Surrogate-model predictions

{"formula": "diamond-cubic Ge", "case": "zinc on a lattice site next to tellurium on a lattice site", "xc": "ML-estimated HSE06 hybrid DFT", "binding energy E_b (energy cost of separating the pair) for Fermi energy at mid-gap [eV]": 1.45}